Estimated by a model fitted to DFT

1. P6/mmm TaB2(10-11) on Cmcm TlI(010): ML-predicted r2SCAN+rVV10 (remark: this method failed a lab check: work of separation) work of separation 0.53 J/m²
2. PtCoO2(01-12)/PtAs2(110) stack: ML-predicted r2SCAN+rVV10 (remark: this method failed a lab check: work of separation) work of separation 1.62 J/m²
3. YRh2(111)/NdHg(110) stack: ML-predicted r2SCAN+rVV10 work of separation 2.79 J/m²
4. Fd-3m ZnGa2O4(111) on Pnma SrZnO2(001): ML-predicted r2SCAN+rVV10 work of separation 2.03 J/m²
5. RbCl(100)/RbI(100) stack: ML-predicted r2SCAN+rVV10 work of separation 0.17 J/m²
6. V(100)/RbGeI3(100) stack: ML-predicted r2SCAN+rVV10 (remark: this method failed a lab check: work of separation) work of separation 1.58 J/m²
7. V6C5(0001)/Ru4Si3(010) stack: ML-predicted r2SCAN+rVV10 work of separation 4.77 J/m²
8. As2SO6(001)/Ta2O5(100) stack: ML-predicted r2SCAN+rVV10 work of separation 0.7 J/m²
9. AgMg(110)/Ta-terminated tungsten carbide-structured TaN(0001): ML-predicted r2SCAN+rVV10 (remark: this method has passed no lab check, and failed one on pairs that react) work of separation 3.53 J/m²
10. fcc Co(111)/PtGe(011) stack: ML-predicted r2SCAN+rVV10 work of separation 2.72 J/m²
11. Cu3Sn(100)/BP(111)B stack: ML-predicted r2SCAN+rVV10 (remark: this method failed a lab check: work of separation) work of separation 1.78 J/m²
12. Pm-3m AuZn(110) on I-4 Ni3P(110): ML-predicted r2SCAN+rVV10 work of separation 2.39 J/m²